Machine-learning estimates, not calculations

When Fddd TiGe2(010) deposited on Fm-3m Cu(110) is calculated with ML-estimated r²SCAN+rVV10, the work of separation is 2.57 J/m². When I4/mcm Ta2Si(101) deposited on P6_222 NbGe2(10-10) is calculated with ML-estimated r²SCAN+rVV10, the work of separation is 3.65 J/m². We ran ML-estimated r²SCAN+rVV10 on Ni(001) on ZnTiO3(0001) (ilmenite structure) (remark: this method failed a lab check: a work of adhesion's change between two substrates) and found that its work of separation is 1.36 J/m². We ran ML-estimated r²SCAN+rVV10 on CuAu(101) on top of α-cristobalite-type SiO2(101) (remark: this method failed a lab check: a work of adhesion's change between two substrates) and found that its work of separation is 0.4 J/m². We ran ML-estimated r²SCAN+rVV10 on P4mm PbTiO3(100) deposited on Pmc2_1 InGaN2(100) [wurtzite (11-20)] and found that its work of separation is 2.68 J/m². When Pm-3m NiAl(111) on Pm-3m CoGa(110) is calculated with ML-estimated r²SCAN+rVV10, the work of separation is 3.21 J/m². When Pm-3m MgAu(100) on P63/m Nb3Se4(10-10) is calculated with ML-estimated r²SCAN+rVV10, the work of separation is 1.36 J/m². We ran ML-estimated r²SCAN+rVV10 on Pm-3m ZrRh3(110) deposited on P2_1/m V2O5(001) (remark: this method failed a lab check: work of separation) and found that its work of separation is 2.54 J/m². When Fd-3m Ge(110) deposited on Pnma SrSnO3(010) is calculated with ML-estimated r²SCAN+rVV10, the work of separation is 1.42 J/m². When Cmcm TaB(010) deposited on Pm-3m TbZn(100) is calculated with ML-estimated r²SCAN+rVV10, the work of separation is 4.05 J/m². When I4/mmm Y2BiO2(101) deposited on R-3 MgPdF6(01-12) is calculated with ML-estimated r²SCAN+rVV10 (remark: this method failed a lab check: work of separation), the work of separation is 3.43 J/m². When P4/mbm Hf3Si2(111) on R-3m Bi(0001) is calculated with ML-estimated r²SCAN+rVV10, the work of separation is 1.62 J/m².